Estimated by a model fitted to DFT

{"compound": "Fd-3m YIr2(111) on Pm-3m MgAg(100)", "method": "ML-estimated r2SCAN+rVV10", "work of separation per unit area [J m-2]": 2.77}